# Predictions of a model fitted to DFT for known or invented materials

## P21/c HfO2(10-1) on Pm-3m NdZn(100)
ML-r²SCAN+rVV10 results
remark: this method failed a lab check
work of separation: 2.07 J/m²

## Ni<sub>2</sub>Si(101) (Pnma)/CaO(100) (Fm-3m)
ML-r²SCAN+rVV10 results
remark: this method failed a lab check
work of separation: 1.25 J/m²

## TaSb<sub>2</sub>(10-1) (C2/m)/FeAl<sub>6</sub>(001) (Cmcm)
ML-r²SCAN+rVV10 results
remark: this method failed a lab check
work of separation: 1.52 J/m²

## R-3m Al4C3(0001) on R-3m MgAl2Se4(0001)
ML-r²SCAN+rVV10 results
remark: this method failed a lab check
work of separation: 0.31 J/m²

## Ru(10-10) (P6<sub>3</sub>/mmc)/Zn<sub>2</sub>SiO<sub>4</sub>(21-31) (R-3)
ML-r²SCAN+rVV10 results
remark: this method failed a lab check
work of separation: 1.81 J/m²

## F-43m AlSb(110) on C2/c Ta2O5(110)
ML-r²SCAN+rVV10 results
remark: this method failed a lab check
work of separation: 0.79 J/m²

## Ti<sub>3</sub>AlN(100) (Pm-3m)/RuSe<sub>2</sub>(100) (Pa-3)
ML-r²SCAN+rVV10 results
remark: this method failed a lab check
work of separation: 2.60 J/m²

## ZrB<sub>12</sub>(100) (Fm-3m)/ZrAl<sub>3</sub>(001) (I4/mmm)
ML-r²SCAN+rVV10 results
remark: this method failed a lab check
work of separation: 3.65 J/m²